ML estimates for real and hypothetical materials (not first-principles results):

Crystal	Method	Remark	Formation energy [eV/atom]
amorphous Zr77Mg17B6 oxynitride with 79% N	ML-r²SCAN+rVV10	a learned potential made the glass	-1.97
amorphous Hf72Si18Lu10 oxynitride with 25% N	ML-r²SCAN+rVV10	a learned potential made the glass	-3.06
glassy SiHfON (19.8 at.% Si, 15.6 at.% Hf, 52.3 at.% O and 12.3 at.% N)	ML-r²SCAN+rVV10	a learned potential made the glass	-2.85
amorphous Zn46In39Ga15 oxide	ML-r²SCAN+rVV10	a learned potential made the glass	-1.71
amorphous Ge11Se58Te31	ML-r²SCAN+rVV10	a learned potential made the glass	0.00
amorphous Bi54Ti25La21 oxide	ML-r²SCAN+rVV10	a learned potential made the glass	-2.38
glassy silicon yttrium aluminum boron oxide (Y/(Si+Y+Al+B) = 0.24, Al/(Si+Y+Al+B) = 0.24, B/(Si+Y+Al+B) = 0.23)	ML-r²SCAN+rVV10	a learned potential made the glass	-3.16
glassy Se-Zr-La (32 at.% Zr and 11 at.% La, balance Se)	ML-r²SCAN+rVV10	a learned potential made the glass	-1.51
amorphous As32Sb12Ge5Se51	ML-r²SCAN+rVV10	a learned potential made the glass	-0.07
amorphous Ta50Sn50 oxide	ML-r²SCAN+rVV10	a learned potential made the glass	-2.41
melt-quenched amorphous Fe-W-Si-B (20 at.% W, 18 at.% Si and 14 at.% B, balance Fe)	ML-r2SCAN	a learned potential made the glass	0.03
glassy indium tin phosphorus gallium oxide (In0.77Sn0.08P0.09Ga0.06O1.63)	ML-r²SCAN+rVV10	a learned potential made the glass	-1.89
glassy titanium tellurium silicon lanthanum oxide (Te/(Ti+Te+Si+La) = 0.26, Si/(Ti+Te+Si+La) = 0.12, La/(Ti+Te+Si+La) = 0.07)	ML-r²SCAN+rVV10	a learned potential made the glass	-2.72
glassy Ge-Te-S-Sb (32 at.% Te, 24 at.% S and 12 at.% Sb, balance Ge)	ML-r²SCAN+rVV10	a learned potential made the glass	-0.05
glassy titanium strontium tantalum oxide (Ti0.77Sr0.14Ta0.09O1.905)	ML-r²SCAN+rVV10	a learned potential made the glass	-3.32
melt-quenched amorphous Co-Fe-B-Si (25 at.% Fe, 18 at.% B and 4 at.% Si, balance Co)	ML-r2SCAN	a learned potential made the glass	-0.01
amorphous Nb32Zr28Hf20W20 oxide	ML-r²SCAN+rVV10	a learned potential made the glass	-3.05
amorphous Ti54H34N12 at 1.175 g/cm³	ML-r²SCAN+rVV10	a learned potential made the glass	-0.61
amorphous La88Al12 oxide	ML-r²SCAN+rVV10	a learned potential made the glass	-3.63
melt-quenched amorphous Ni-Co-Ba-Ta (28 at.% Co, 23 at.% Ba and 14 at.% Ta, balance Ni)	ML-r2SCAN	a learned potential made the glass	0.06
glassy tantalum hafnium silicon indium oxide (Hf/(Ta+Hf+Si+In) = 0.31, Si/(Ta+Hf+Si+In) = 0.22, In/(Ta+Hf+Si+In) = 0.03)	ML-r²SCAN+rVV10	a learned potential made the glass	-3.17
glassy HfN3	ML-r2SCAN	a learned potential made the glass	-1.27
amorphous Hf50Te23Si22La5 oxide	ML-r²SCAN+rVV10	a learned potential made the glass	-2.94
melt-quenched amorphous Ta-Ba-Co (6 at.% Ba and 4 at.% Co, balance Ta)	ML-r2SCAN	a learned potential made the glass	0.27
glassy titanium silicon tungsten oxide (Si/(Ti+Si+W) = 0.23, W/(Ti+Si+W) = 0.22)	ML-r²SCAN+rVV10	a learned potential made the glass	-2.90
amorphous Pb41Si38Ga11Ti10 oxide	ML-r²SCAN+rVV10	a learned potential made the glass	-2.39
glassy niobium zirconium aluminum silicon oxide (Zr/(Nb+Zr+Al+Si) = 0.3, Al/(Nb+Zr+Al+Si) = 0.23, Si/(Nb+Zr+Al+Si) = 0.09)	ML-r²SCAN+rVV10	a learned potential made the glass	-3.16
glassy silicon phosphorus calcium aluminum oxide (P/(Si+P+Ca+Al) = 0.23, Ca/(Si+P+Ca+Al) = 0.1, Al/(Si+P+Ca+Al) = 0.09)	ML-r²SCAN+rVV10	a learned potential made the glass	-2.88
glassy zirconium barium oxide (Zr0.82Ba0.18O1.82)	ML-r²SCAN+rVV10	a learned potential made the glass	-3.62
melt-quenched amorphous Fe-B-Ta (21 at.% B and 17 at.% Ta, balance Fe)	ML-r2SCAN	a learned potential made the glass	0.01
melt-quenched amorphous Co-B-Hf-Zr (29 at.% B, 21 at.% Hf and 6 at.% Zr, balance Co)	ML-r2SCAN	a learned potential made the glass	-0.27
amorphous As37S16Se47	ML-r²SCAN+rVV10	a learned potential made the glass	-0.03